# Predictions of a model fitted to DFT

- Fe2O7SeV2 in P21: ML-DFT-HSE06 magnetic moment per atom 0.001 μB/atom
- P-6m2 MoP(10-10) on Pm-3m TiTc(100), fit 4: ML-r²SCAN+rVV10 Φ(film) − Φ(substrate) 1.21 eV